Machine-learning estimates, not calculations

[ML-estimated DFT-HSE06] hexagonal La₂O₃ [No. 164], V_La–Ga_La complex (remark: shallow levels aren't counted): (−/3−) charge transition level above the VBM = 1.62 eV
[ML-predicted DFT-HSE06] diamond cubic Si [Fd-3m], Pt on Si's site next to interstitial Si (remark: shallow levels aren't counted): (2+/+) charge transition level above the VBM = 0.23 eV
[estimated DFT-HSE06] ferroelectric orthorhombic HfO₂, P_Hf–Ag_Hf complex (remark: shallow levels aren't counted): (−/2−) charge transition level above the VBM = 1.73 eV
[estimated DFT-HSE06] α-Al₂O₃, P_O–I_O complex (remark: shallow levels aren't counted): (0/2−) charge transition level above the VBM = 7.57 eV